Machine-learning estimates for known or invented materials:

YCa4Ge2As2P4 (space group #164); ML-DFT (r2SCAN); ΔH_f -1.15 eV per atom
silver niobate–potassium tantalate heterointerface on a (001) K0.5Na0.5Nb0.5Sb0.5O3 substrate; an ML model of a dielectric-dependent hybrid + SOC (remark: this method failed a lab check); VBO (first layer relative to the second layer) 0.97 eV
rhodium(001) on Hf-terminated aluminium diboride-structured hafnium diboride (0001); ML-r2SCAN+rVV10 (remark: this method failed a lab check); ideal work of separation (W_sep) 6.29 J/m²
amorphous ZrO2-TeO2 (molar ratio 75:25); ML-r2SCAN+rVV10 (remark: a learned potential made the glass); Young's modulus E 100 GPa